Estimated by a model fitted to DFT

ML-HSE06 run on tetragonal SrTiO3, P on Sr's site next to Zr on Ti's site finished: binding energy for E_F pinned at the conduction band's bottom = 0.12 eV
surrogate HSE06 run on C (Fd-3m), nearest-neighbor pair of a Cl_i interstitial and tellurium replacing a carbon atom finished: defect-pair binding energy for Te_C(0) + Cl_i(-1) → Te_C–Cl_i(-1) = 1.76 eV
ML-predicted HSE06 run on α-quartz SiO2, As_Si-Sc_Si complex finished: binding energy in the neutral charge state = 4.47 eV
estimated HSE06 run on alpha-Al2O3 (R-3c), substitutional Si on the Al sublattice paired with Ta replacing an Al atom (remark: shallow levels aren't counted) finished: E(+1/0) − E_VBM = 6.14 eV
ML-estimated HSE06 run on zinc-blende GaP (F-43m), cobalt atom at an interstitial site next to a nickel interstitial (remark: shallow levels aren't counted) finished: ε(0/-1) referenced to the valence band edge = 2.15 eV
ML-estimated hybrid DFT (HSE06) run on zircon-type ZrSiO4, Li interstitial defect complexed with a vanadium interstitial defect (remark: shallow levels aren't counted) finished: transition level ε(4+/3+) measured from the VBM = 2.01 eV
ML-predicted HSE06 run on InGaZnO4 (P2/m), extra, interstitial F atom beside a Te_O substitution, an ordered alloy finished: pair binding energy (Te_O(+2) + F_i(0) → Te_O–F_i(+2)) = 1.8 eV
surrogate HSE06 run on monoclinic ZrO2, Cu on Zr's site next to a vacancy of O (remark: shallow levels aren't counted) finished: thermodynamic charge transition level (-1/-3) from the valence band = 4.5 eV
ML-estimated HSE06 run on bixbyite Sc2O3, Re on Sc's site next to a vacancy of O (remark: shallow levels aren't counted) finished: transition level above valence band (-2/-3) = 5.56 eV
ML-predicted HSE06 run on cubic GaAs, nearest-neighbour pair of an extra Li atom between lattice sites and the Hf_Ga substitutional defect finished: binding energy (positive if they attract) (Hf_Ga(+1) + Li_i(+1) → Hf_Ga–Li_i(+2)) = -0.26 eV
ML-estimated HSE06 run on c-BN, nearest-neighbor pair of a Zr atom occupying a B site and Cl in place of one N atom finished: association energy for Cl_N(0) + Zr_B(-1) → Cl_N–Zr_B(-1) = 2.18 eV
ML-HSE06 run on bixbyite In2O3 (Ia-3), nearest-neighbour configuration of one C atom in place of a host O atom and Sb occupying one In site (remark: shallow levels aren't counted) finished: +6/+4 ionization level above the VBM = 1.47 eV
surrogate HSE06 run on SiC (No. 216), diffusion of interstitial vanadium, 3C, +2 charge state finished: migration barrier = 2.8 eV
ML-predicted HSE06 run on monoclinic HfO2 (P21/c), single Na atom replacing Hf in the first coordination shell of Ca on the Hf sublattice (remark: shallow levels aren't counted) finished: E(0/-1) − E_VBM = 0.88 eV
ML-predicted HSE06 run on β-Si3N4, B_Si-K_i pair finished: binding energy (positive if they attract) (B_Si(-1) + K_i(+1) → B_Si–K_i(0)) = 1.01 eV
ML-predicted HSE06 run on anatase TiO2, Ni occupying one Ti site and one C atom in place of a host O atom side by side finished: binding energy (Fermi level at the conduction band's bottom) = -0.21 eV